Estimated by a model fitted to DFT

Crystal; Theory; Remark; Ideal work of separation [J m⁻²]
Ta2Si (101)/Cr (110) interface; ML-estimated r2SCAN+rVV10; this method has passed no lab check, and failed one on pairs that react; 4.66
R-3m PtCoO2(0001) on Pnma LaInO3(001); ML-estimated r2SCAN+rVV10; this method failed a lab check: work of separation; 3.15
MgGeP2 (100)/SrF2 (110); ML-estimated r2SCAN+rVV10; -; 0.24
ScSb (100)/Ni3Sn4 (001); ML-estimated r2SCAN+rVV10; -; 1.22
CaTe (100)/cubic CdSe (100); ML-estimated r2SCAN+rVV10; -; 0.73
Im-3m W(100) on R3c ZnSnO3(11-20); ML-estimated r2SCAN+rVV10; this method failed a lab check: work of separation; 3.75
NiSi (210)/CuPd (110) interface; ML-estimated r2SCAN+rVV10; this method has passed no lab check, and failed one on pairs that react; 3.5
Pmmn RuB2(100) on P-4m2 CdZnTe2(112) [zincblende (110)]; ML-estimated r2SCAN+rVV10; this method failed a lab check: work of separation; 1.22